{"formula": "indium(II) selenide", "sg": "R3m", "case": "I at the Se position (I_Se), in the growth that favours it most", "xc": "ML-r2SCAN+rVV10 with HSE06 band edges", "remark": "further charges may be stable", "formation energy (charge -1, Fermi level at VBM) [eV]": 2.64}
{"formula": "Ag₂Ga₂Se₃S", "sg": "C2", "case": "F at the Se position (F_Se), in the growth that favours it most", "xc": "ML-r2SCAN with HSE06 band edges", "remark": "further charges may be stable", "formation energy (charge -1, Fermi level at VBM) [eV]": 3.05}
{"formula": "AgScTe2", "sg": "Pna21", "case": "Te vacancy, in the growth that favours it most", "xc": "ML-r2SCAN with HSE06 band edges", "remark": "further charges may be stable", "formation energy (charge -1, Fermi level at VBM) [eV]": 3.97}
{"formula": "CaBi₆V₄O₂₀", "sg": "P1̄", "case": "B at the vanadium position (B_V), in the growth that favours it most", "xc": "ML-r2SCAN with HSE06 band edges", "remark": "further charges may be stable", "formation energy (charge -1, Fermi level at VBM) [eV]": 3.39}